According to ML-DFT-r2SCAN, TbNiGe [Cmm2, no. 35] has a K0 of 109 GPa.
At the ML-r2SCAN+U+rVV10 level, Y2NiGeO6 [P2_1/c, no. 14] shows a K0 of 198 GPa.